We used a machine-learned model to estimate what the named method would give for every value below; these are not calculations or measurements. Some random noise has been added.

Result for Zn(0001)/AlF$_{3}$(11$\bar{2}$0) with phosphorus impurities at 4.3e14 cm⁻² between film and substrate (remark: this method failed a lab check: a work of adhesion's change between two substrates), ML-estimated r²SCAN+rVV10 level, relaxed film-substrate work of separation: about 0.3 J m⁻².
ML-estimated r²SCAN puts the interfacial dopant segregation energy for gallium substituting for Si at the buried interface of Lu-covered SiGe(100) (remark: an idealized interface) at 0.1 eV.
For a substitutional sodium atom adjacent to iron in an interstitial position in Si, the ML-estimated HSE06 E_bind for neutral defects (isolated defects minus complex) is 2.2 eV.
ML-estimated HSE06 predicts the E_bind (positive = bound) for neutral pair from neutral constituents for the (O(N)–B(i)) defect complex in hexagonal boron nitride to be about 2.6 eV.
ML-estimated HSE06 puts the incremental binding energy (separate cluster and interstitial minus the combined complex, all neutral) for silicon containing a single zirconium interstitial attached to the Sn2V cluster at 2.1 eV.
Using ML-estimated HSE06, we find that the binding energy (positive if they attract) (between neutral defects) for a pair made of a Sc substitutional on Al and interstitial Mn (Sc_Al–Mn_i) in alpha-alumina (#167) is about 1.1 eV.
Modelling germanium-site magnesium complexed with an interstitial gold atom in zinc-blende Si0.5Ge0.5 (ordered arrangement of the alloy atoms) with ML-estimated HSE06, one finds that the binding energy (isolated defects minus complex) for neutral pair from neutral constituents is 2.7 eV.
What does ML-estimated r²SCAN give for the dopant segregation energy (positive if the dopant prefers the semiconductor interior to every interface site) of substitutional carbon on the Ge site placed at the a-Lu$_{2}$O$_{3}$-on-Ge(100) interface (remark: an idealized interface; a learned potential made the glass)? -1.1 eV.
The entry for a film of Cr(110) on PbWO$_{4}$(101) with 10.3 atoms/nm² of carbon at the interface (remark: not checked against measurements) records the ML-estimated r²SCAN relaxed separation energy per unit area as about 0.22 J m⁻².
ML-estimated r²SCAN | an interstitial silver atom at the interface that Si(111) forms with Rh (remark: an idealized interface) | segregation energy (energy change on moving the dopant from inside the semiconductor to its most stable interface site) | -2.27 eV
For a system consisting of an interface between a-Al$_{2}$Mg$_{2}$O$_{5}$ and Si(100) containing one lithium atom in an interstitial position (remark: an idealized interface; a learned potential made the glass), the ML-estimated r²SCAN bulk-to-interface segregation energy is about -1.3 eV.
